GdLuO3 (space group #62) was studied in ML-r2SCAN, quasi-harmonic to first order, where its mean linear thermal expansion coefficient at 300 K from r2SCAN equals 8 10⁻⁶/K. SbAsS3 (space group #62) was studied in ML-r2SCAN+rVV10, where its α_V/3 at 300 K equals 19 10⁻⁶/K. Within ML-r2SCAN, quasi-harmonic to first order, NiGaIn (space group R-3m) is found to have a mean linear thermal expansion coefficient at 300 K from r2SCAN of 16 10⁻⁶/K. Within ML-r2SCAN, quasi-harmonic to first order, Ir5VNb4 (space group #123) is found to have a mean linear thermal expansion coefficient at 300 K from r2SCAN of 7 10⁻⁶/K. Within ML-r2SCAN, quasi-harmonic to first order, Os6Ra4O19 (space group #197) is found to have a mean linear thermal expansion coefficient at 300 K from r2SCAN of 6 10⁻⁶/K. ordered Li2Ca2Cd1.5Hg1.5Ga (space group #119) was studied in ML-DFT-r2SCAN, where its α_V/3 at 300 K equals 24 10⁻⁶/K. Within ML-DFT-r2SCAN, SnIn4Se2S6 (space group #8) is found to have an α_V/3 at 300 K of 11 10⁻⁶/K. NaCsTe (space group #129) was studied in ML-r2SCAN+rVV10, where its α_V/3 at 300 K equals 26 10⁻⁶/K. K2AgNbS4 (space group Fddd) was studied in ML-DFT-r2SCAN, where its α_V/3 at 300 K equals 26 10⁻⁶/K. Within ML-r2SCAN, quasi-harmonic to first order, BaHfB2O6 (space group #148) is found to have a mean linear thermal expansion coefficient at 300 K from r2SCAN of 5 10⁻⁶/K. ZrPtSi (space group I41md) was studied in ML-DFT-r2SCAN, where its α_V/3 at 300 K equals 7 10⁻⁶/K. SrGe4O9 (space group #150) was studied in ML-DFT-r2SCAN, where its α_V/3 at 300 K equals 6 10⁻⁶/K. ordered GaAs0.75P0.25 (space group #215) was studied in ML-DFT-r2SCAN, where its α_V/3 at 300 K equals 6 10⁻⁶/K. Within ML-r2SCAN, quasi-harmonic to first order, AuRh2Sr6 (space group #162) is found to have a mean linear thermal expansion coefficient at 300 K from r2SCAN of 14 10⁻⁶/K. Within ML-r2SCAN, quasi-harmonic to first order, CrZrB2 (space group #46) is found to have a mean linear thermal expansion coefficient at 300 K from r2SCAN of 6 10⁻⁶/K. Within ML-DFT-r2SCAN, IrFe2B2 (space group #65) is found to have an α_V/3 at 300 K of 8 10⁻⁶/K. ScZr3N2 (space group #63) was studied in ML-r2SCAN, quasi-harmonic to first order, where its mean linear thermal expansion coefficient at 300 K from r2SCAN equals 6 10⁻⁶/K. SrCaLa2O2F6 (space group R3m) was studied in ML-r2SCAN, quasi-harmonic to first order, where its mean linear thermal expansion coefficient at 300 K from r2SCAN equals 17 10⁻⁶/K. Within ML-DFT-r2SCAN, Ca3Ti4N2O8 (space group Pm) is found to have an α_V/3 at 300 K of 9 10⁻⁶/K. Co4Y3Ge4 (space group #217) was studied in ML-r2SCAN, quasi-harmonic to first order, where its mean linear thermal expansion coefficient at 300 K from r2SCAN equals 11 10⁻⁶/K. GaCr6LaCaGe4 (space group #3) was studied in ML-r2SCAN, quasi-harmonic to first order, where its mean linear thermal expansion coefficient at 300 K from r2SCAN equals 14 10⁻⁶/K. VAgS2 (space group #187) was studied in ML-r2SCAN, quasi-harmonic to first order, where its mean linear thermal expansion coefficient at 300 K from r2SCAN equals 12 10⁻⁶/K. Within ML-r2SCAN, quasi-harmonic to first order, Au4Ta3Ti6C6 (space group #6) is found to have a mean linear thermal expansion coefficient at 300 K from r2SCAN of 7 10⁻⁶/K. Within ML-DFT-r2SCAN, LaAu4In2 (space group I4/mmm) is found to have an α_V/3 at 300 K of 18 10⁻⁶/K.